# Estimates from a network trained on simulations for known or invented materials

- ML α-In₂Se₃ (tetrahedral In down) in contact with HfSiS: ML-r2SCAN+rVV10 unrelaxed interfacial cleavage energy 0.29 J m⁻²
- Ge₂La₃S₈Y [Ama2, No. 40]: ML-HSE06+D3 formation energy from the elements -1.79 eV/atom
- ML ZrNCl in contact with Ni (111): ML-r2SCAN+rVV10 unrelaxed interfacial cleavage energy 0.39 J m⁻²
- N₄Si₃ [I4̄3d, No. 220], Si vacancy (VSi): ML-DFT-HSE06 (remark: further charges may be stable) acceptor ionization energy (-/0) 1.83 eV
- Pt, dilute Ti solute: ML-DFT-r2SCAN solution energy referenced to the solute's elemental chemical potential -4.15 eV
- MnW2O6 [Pmn21]: ML-r2SCAN+U bulk modulus 173 GPa
- C₂N₂NiS₂ [P1̄, No. 2], (0 0 1) surface plane, from the bulk band edges: ML-r2SCAN+rVV10 ionization potential 6.19 eV
- Ag₃Ge₈Si [C2, No. 5], (0 1 0) surface plane: ML-DFT-r2SCAN E_surf 0.79 J m⁻²
- Fm-3m MgS(100) on Amm2 BaTiO3(100): ML-r2SCAN+rVV10 with HSE06 band edges valence-band offset (MgS minus BaTiO₃) 1.85 eV
- Ni2RuSe4 [P-1]: ML-DFT-r2SCAN modulus of rigidity 47.3 GPa
- SiC (110) (zinc blende type)–Pd (001) interface: ML-r2SCAN+rVV10 (remark: this method failed a lab check) work of separation 3.78 J m⁻²
- ordered Na₂LiAl₀.₅In₁.₅P₅ [Pm, No. 6]: ML-DFT-r2SCAN modulus of rigidity 24.5 GPa